formula	method	remark	electron barrier [eV]
amorphous In0.5Pr0.5O1.29N0.14 on GaN	ML-r²SCAN with hybrid band edges	a learned potential made the glass; this method failed a lab check; 4f levels left out	-0.31